At the ML-r2SCAN+rVV10 with HSE06 band edges level, P-6m2 WC(10-10) on Pnma MoO3(100) (remark: this method failed a lab check) shows an electron barrier of 0.34 eV.
According to ML-r2SCAN+rVV10 with HSE06 band edges, YCo$_{5}$ (10$\bar{1}$0) [P6/mmm] on InP (110) [F$\bar{4}$3m] (remark: this method failed a lab check) has an electron barrier of 0.31 eV.
At the ML-r2SCAN+rVV10 with HSE06 band edges level, Fm-3m VN(100) on F-43m AlAs(110) (remark: this method failed a lab check) shows an electron barrier of 0.99 eV.
At the ML-r2SCAN+rVV10 with HSE06 band edges level, Ti$_{3}$SiC$_{2}$ (0001) [P6$_{3}$/mmc] on Bi$_{2}$O$_{3}$ (10$\bar{1}$) [P2$_{1}$/c] (remark: this method failed a lab check) shows an electron barrier of 1.09 eV.